Machine-learning estimates, not calculations

Q: What does ML-r2SCAN+rVV10 give for Al (100) grown on ZrSi2 (021)?
A: The work of separation is 1.99 J/m².

Task: estimate the ML-r2SCAN+rVV10 result for V3Si (111) grown on Ca3SiO (110) (remark: this method failed a lab check: work of separation).
Answer: work of separation 1.88 J/m²